Approximate values: calculated results with some random noise added.

For Al migration by the vacancy mechanism in Si (Fd-3m, diamond-cubic, on Si's site, paired with a vacancy of Si, charge -1) (remark: In r2SCAN, at the lowest form, the triplet lies only +0.06 eV from the closed shell before it relaxes, and it has a path only in the smaller cell), we find the approximate r2SCAN meta-GGA 3D migration energy barrier E<sub>m</sub> to be 1.32 eV.
The approximate HSE06 hybrid DFT value of the binding energy E<sub>b</sub> for P<sub>Si</sub><sup>+1</sup> + V<sub>Si</sub><sup>-1</sup> -> (P<sub>Si</sub>–V<sub>Si</sub>)<sup>0</sup> (energy cost of separating the pair) for the vacancy-phosphorus pair (V<sub>Si</sub>–P<sub>Si</sub>) in zircon-type ZrSiO<sub>4</sub> (remark: P_Si–v_Si can rearrange into a lower defect; the host may rearrange around v_Si(-1); v_Si can rearrange into a lower defect) is about 0.60 eV.
The table lists the approximate r2SCAN+rVV10 with HSE06 band edges ΔE<sub>v</sub> (bottom layer relative to the top layer) for HfNBr on SnS (remark: this method failed a lab check: barrier for holes) as 1.8 eV.
Density functional theory with approximate HSE06 hybrid DFT puts the migration energy barrier along the [0 0 1] direction for bromine interstitial migration in rutile tin dioxide (q = -1) (remark: In r2SCAN a form with the displaced host atom further from the guest, or the host further rearranged, lies up to 0.5 eV below the lowest compact form) at about 0.02 eV.
If you need the segregation energy normalised per defect for the C/S co-doped Ru (10-15) grain boundary (C: interstitial site 2 + loose substitutional site, S: tight substitutional site), approximate r2SCAN (Ansatz, on a learned potential's structure, coarse mesh) gives -0.8 eV.
The predicted E(+2/−2) - E<sub>VBM</sub> for the silicon-carbon pair (Si<sub>Zr</sub>–C<sub>O</sub>) in monoclinic zirconium dioxide (P2<sub>1</sub>/c), using approximate PBE0, is 3.8 eV.
Density functional theory with approximate r2SCAN+rVV10 with HSE06 band edges puts the ΔE<sub>c</sub> (film relative to the substrate) for B1 MgO(100) on tetragonal CdSiAs<sub>2</sub>(101) at 3.2 eV.
Turning to silver interstitial migration in zinc-blende ZnS (q = +1), the approximate HSE06 hybrid DFT 3D migration energy barrier E<sub>m</sub> amounts to about 0.1 eV.
For the segregation energy normalised per defect of a (10-11) grain boundary in Ru with C in hole 1, approximate r2SCAN (Ansatz, relaxing) yields about -0.8 eV.
In approximate HSE06 hybrid DFT, the metastable E(+4/+3) - E<sub>VBM</sub> associated with C on O's site next to Mg on Zr's site in monoclinic ZrO2 (P21/c) is about 3.4 eV.
Applied to C on O's site next to N on O's site in α-Al2O3 (R-3c), approximate HSE06 hybrid DFT gives the E(0/−1) - E<sub>VBM</sub> as about 4.52 eV.
If approximate r2SCAN meta-GGA is used for the Si-for-Ga or Si-for-In substitution at the heterointerface of In<sub>0.25</sub>Ga<sub>0.75</sub>As on (001)-oriented GaAs (0.78×10¹⁴ atoms/cm²), the resulting E<sub>seg</sub> (relative to bulk In<sub>0.25</sub>Ga<sub>0.75</sub>As) is 0.1 eV.
For the E<sub>seg</sub> (from bulk Si) for an interfacial Be_Ge or Be_Si defect in the Ge/Si(001) heterostructure (1.69×10¹⁴ atoms/cm²), the approximate r2SCAN meta-GGA value is about -1.0 eV.
Result for chlorine interstitial migration in θ-aluminum oxide (q = +1), approximate r2SCAN meta-GGA level, activation barrier for 3D migration (upper bound): 2.73 eV.
At the approximate HSE06 hybrid DFT level, the E<sub>seg</sub> (from bulk Si) for interstitial Li at the Ge/Si(110) interface (1.59×10¹⁴ atoms/cm²) is about -0.14 eV.
Approximate r2SCAN meta-GGA puts the E(0/−1) - E<sub>VBM</sub> for the vacancy-strontium pair (V<sub>O</sub>–Sr<sub>Hf</sub>) in monoclinic hafnia (P2<sub>1</sub>/c) at about 3.45 eV.
Evaluating the E<sub>m</sub> (along [1 -1 0] and possibly other directions) for platinum interstitial migration in ordered zinc-blende InGaAs<sub>2</sub> (q = +1, unpaired electrons: 1) (remark: The search reached its limit of time before it had tried every likely hop, so a lower path is likelier than usual) with approximate HSE06 hybrid DFT gives 1.03 eV.
For tetragonal ZrSiSe(001) on top of tetragonal La<sub>2</sub>O<sub>2</sub>Te(102) (remark: this method failed a lab check: work of separation), we find the approximate r2SCAN+rVV10 W<sub>sep</sub> to be 0.56 J m-2.
